Learned estimates of DFT results for materials that may not exist (not simulated directly):

CaTiTeO6 (space group P-31c) by ML-r2SCAN shifted to the HSE06 gap -> direct absorption at 589 nm 0.0 per μm
La2Te2P12PbS9I6 (space group P-3m1) by ML-r2SCAN+rVV10 shifted to the HSE06 gap -> direct absorption at 589 nm 0.1 per μm
AuSbOSe (space group P2_1) by ML-r2SCAN shifted to the HSE06 gap -> direct absorption at 589 nm 0.0 per μm
Cs3Hg2MnBr9 (space group R-3m) by ML-r2SCAN+U+rVV10 shifted to the HSE06 gap -> direct absorption at 589 nm 0.2 per μm
NaCsYCl5 (space group C2/c) by ML-r2SCAN+rVV10 shifted to the HSE06 gap -> direct absorption at 589 nm 0.0 per μm
K2NH (space group Pnma) by ML-r2SCAN+rVV10 shifted to the HSE06 gap -> direct absorption at 589 nm 0.0 per μm
RbBrO3 (space group R3m) by ML-r2SCAN shifted to the HSE06 gap -> direct absorption at 589 nm 0.0 per μm
KCaAmH6 (space group P2_1/m) by ML-r2SCAN shifted to the HSE06 gap -> direct absorption at 589 nm 0.0 per μm
V(PdO4)F (space group P-6c2) by ML-r2SCAN+U shifted to the HSE06 gap -> direct absorption at 589 nm 0.0 per μm
K12Si5S2O22 (space group P2_1) by ML-r2SCAN shifted to the HSE06 gap -> direct absorption at 589 nm 0.0 per μm
Mg16I24Br7Cl (space group C2/m) by ML-r2SCAN+rVV10 shifted to the HSE06 gap -> direct absorption at 589 nm 0.0 per μm
GaSi3C3N (space group P6_3mc) by ML-r2SCAN shifted to the HSE06 gap -> direct absorption at 589 nm 0.0 per μm
K3TaNb2B6O18 (space group Pmn2_1) by ML-r2SCAN shifted to the HSE06 gap -> direct absorption at 589 nm 0.0 per μm
Na3CuI4 (space group P2/m) by ML-r2SCAN+rVV10 shifted to the HSE06 gap -> direct absorption at 589 nm 0.0 per μm
Cs2B2S3O13 (space group P2_1/c) by ML-r2SCAN shifted to the HSE06 gap -> direct absorption at 589 nm 0.0 per μm
Cd3SnBr8 (space group R-3m) by ML-r2SCAN+U shifted to the HSE06 gap -> direct absorption at 589 nm 0.0 per μm